Estimates from a network trained on simulations for known or invented materials (not simulated directly).

Ru2Ir2NbMn2Ti (space group P422); ML-DFT (r2SCAN); longitudinal sound speed: 5.6 km/s
Bi2MnTi2La4O2 (space group P4/mmm); ML-r2SCAN+rVV10; longitudinal sound speed: 4.2 km/s
CuTaMn (space group P4/nmm); ML-DFT (r2SCAN); longitudinal sound speed: 4.6 km/s
MoTiNi2 (space group P4/mmm); ML-DFT (r2SCAN); longitudinal sound speed: 6.1 km/s
RhNi2Zr3Se3 (space group P-1); ML-DFT (r2SCAN); longitudinal sound speed: 5.0 km/s
WCr2O8 (space group Cm); ML-r2SCAN+U+rVV10; longitudinal sound speed: 4.7 km/s
Ru2BiBa3O9 (space group P63/mmc); ML-r2SCAN+U; longitudinal sound speed: 4.9 km/s
SrAg3Ga (space group P-3m1); ML-DFT (r2SCAN); longitudinal sound speed: 3.3 km/s
GaCu2Rh3 (space group Cmmm); ML-DFT (r2SCAN); longitudinal sound speed: 5.4 km/s
Mo2YSiC (space group Cmcm); ML-DFT (r2SCAN); longitudinal sound speed: 6.5 km/s
KY2Tl2CuTe5 (space group R3m); ML-r2SCAN+rVV10; longitudinal sound speed: 3.0 km/s
Bi3AlIn2 (space group I-4m2); ML-r2SCAN+rVV10; longitudinal sound speed: 3.1 km/s